Neural-network predictions for known or invented materials:

Al2GaMo2NiTi2 [No. 11]
functional: ML-DFT (r2SCAN)
Drude plasma energy ħΩ_p: 2.4 eV